InAl5Pd6 [Cmmm] was studied in ML-DFT (r2SCAN), where its imaginary dielectric function ε2 (interband only) at 1.5 eV equals 1.0.
Co3PdGe4 [Pm] was studied in ML-DFT (r2SCAN), where its imaginary dielectric function ε2 (interband only) at 1.5 eV equals 24.
Within ML-DFT (r2SCAN), CrAl2Mg3NdSi4 [P4/mmm] is found to have an imaginary dielectric function ε2 (interband only) at 1.5 eV of 24.
Within ML-DFT (r2SCAN), CoSiTe6Pd3 [P1] is found to have an imaginary dielectric function ε2 (interband only) at 1.5 eV of 20.
SnGaIn3Zn3Al3 [P31m] was studied in ML-DFT (r2SCAN), where its imaginary dielectric function ε2 (interband only) at 1.5 eV equals 42.
Within ML-DFT (r2SCAN), Al5Pd2Sr [Immm] is found to have an imaginary dielectric function ε2 (interband only) at 1.5 eV of 22.
Rh7Zr3P4 [C2/m] was studied in ML-DFT (r2SCAN), where its imaginary dielectric function ε2 (interband only) at 1.5 eV equals 27.
BiInNb3HfP [R3m] was studied in ML-DFT (r2SCAN), where its imaginary dielectric function ε2 (interband only) at 1.5 eV equals 27.
Within ML-DFT (r2SCAN), GaTa2Hf [Cmcm] is found to have an imaginary dielectric function ε2 (interband only) at 1.5 eV of 25.
MnVP2 [Pmc21] was studied in ML-DFT (r2SCAN), where its imaginary dielectric function ε2 (interband only) at 1.5 eV equals 25.
Within ML-DFT (r2SCAN), Ba3AlZn4 [P4/mmm] is found to have an imaginary dielectric function ε2 (interband only) at 1.5 eV of 18.
MnY2Se [Cmcm] was studied in ML-DFT (r2SCAN), where its imaginary dielectric function ε2 (interband only) at 1.5 eV equals 16.